Machine-learning estimates, not calculations

hexagonal TaGe₂(10-11)/tetragonal TeO₂(100)
functional: surrogate r2SCAN+rVV10
remark: this method failed a lab check: work of separation
work of separation: 1 J/m^2

monoclinic TiO(201)/tetragonal Mo₃B₂(201)
functional: surrogate r2SCAN+rVV10
work of separation: 2.9 J/m^2

TaN(10-11) (P-62m)/cubic YB₁₂(110)
functional: surrogate r2SCAN+rVV10
work of separation: 3.6 J/m^2

tetragonal NbTe₄(111)/orthorhombic BaCl₂(001)
functional: surrogate r2SCAN+rVV10
remark: this method failed a lab check: work of separation
work of separation: 0.3 J/m^2

Pm-3m LuMg(111) on Pmmn RuB2(100)
functional: surrogate r2SCAN+rVV10
work of separation: 3.8 J/m^2

tetragonal SrGa₄(101)/cubic YH₂(110)
functional: surrogate r2SCAN+rVV10
work of separation: 1.6 J/m^2

cubic Ca(110)/orthorhombic YGe(111)
functional: surrogate r2SCAN+rVV10
work of separation: 1.5 J/m^2

hexagonal Cd(0001)/cubic YPd₃(100)
functional: surrogate r2SCAN+rVV10
work of separation: 2.7 J/m^2

P63/mmc Be(10-11) on Cmcm KCuO2(010)
functional: surrogate r2SCAN+rVV10
remark: this method failed a lab check: work of separation
work of separation: 0.3 J/m^2

tetragonal BaNb₄O₆(100)/cubic NdCd(100)
functional: surrogate r2SCAN+rVV10
work of separation: 2.6 J/m^2

Rh(111) on a MoC(10−10) substrate
functional: surrogate r2SCAN+rVV10
remark: this method has passed no lab check, and failed one on pairs that react
work of separation: 5.2 J/m^2

hexagonal Ru(0001)/hexagonal Pd₂Ge(10-10)
functional: surrogate r2SCAN+rVV10
work of separation: 3.6 J/m^2

Pm-3m LaSn3(100) on P-3m1 TiSe2(0001)
functional: surrogate r2SCAN+rVV10
work of separation: 1.2 J/m^2

tetragonal HfH₂(101)/orthorhombic Hf₃AlN(010)
functional: surrogate r2SCAN+rVV10
work of separation: 3.1 J/m^2

P42/mnm CoGa3(100) on Fm-3m Ni(111)
functional: surrogate r2SCAN+rVV10
work of separation: 3.4 J/m^2

cubic YbPd(110)/tetragonal IrO₂(110)
functional: surrogate r2SCAN+rVV10
work of separation: 2.9 J/m^2

P42/mnm IrO2(110) on P4/nmm Ta2Se(001)
functional: surrogate r2SCAN+rVV10
work of separation: 0.7 J/m^2

cubic CaO(100)/cubic CsF(100)
functional: surrogate r2SCAN+rVV10
work of separation: 0.3 J/m^2

orthorhombic SrCO₃(100)/orthorhombic Ca₃VN₃(010)
functional: surrogate r2SCAN+rVV10
work of separation: 1 J/m^2

NiAl(110) on a ZrSiO₄(100) substrate
functional: surrogate r2SCAN+rVV10
remark: this method failed a lab check: a work of adhesion's change between two substrates
work of separation: 0.9 J/m^2

cubic MgAu(100)/orthorhombic Ru₅Si₃(010)
functional: surrogate r2SCAN+rVV10
work of separation: 2.8 J/m^2

tetragonal TlAlF₄(001)/orthorhombic Ca₃VN₃(100)
functional: surrogate r2SCAN+rVV10
work of separation: 0.8 J/m^2

cubic FeNi₃(111)/cubic La(111)
functional: surrogate r2SCAN+rVV10
work of separation: 3.5 J/m^2

tetragonal PdHg(101)/monoclinic TaS₃(10-1)
functional: surrogate r2SCAN+rVV10
work of separation: 0.6 J/m^2

rhombohedral NaInS₂(10-11)/rhombohedral MgCN₂(11-20)
functional: surrogate r2SCAN+rVV10
work of separation: 0.4 J/m^2

P4/mmm BaNb4O6(001) on R3m NiS(11-20)
functional: surrogate r2SCAN+rVV10
work of separation: 1.4 J/m^2

cubic NdS(100)/orthorhombic CsPbBr₃(010)
functional: surrogate r2SCAN+rVV10
remark: this method failed a lab check: work of separation
work of separation: 0.8 J/m^2

cubic HfMo₂(110)/cubic PrMg(110)
functional: surrogate r2SCAN+rVV10
work of separation: 3 J/m^2

hexagonal Ti(10-10)/monoclinic GdNbO₄(010)
functional: surrogate r2SCAN+rVV10
remark: this method failed a lab check: work of separation
work of separation: 2.5 J/m^2

P6/mmm NbAu2(10-10) on Fd-3m PrPt2(100)
functional: surrogate r2SCAN+rVV10
work of separation: 4 J/m^2

orthorhombic MoGe₂(101)/cubic Ag(100)
functional: surrogate r2SCAN+rVV10
work of separation: 2.2 J/m^2

Fm-3m SnF3(110) on P-43m Cu3TaTe4(110)
functional: surrogate r2SCAN+rVV10
work of separation: 0.5 J/m^2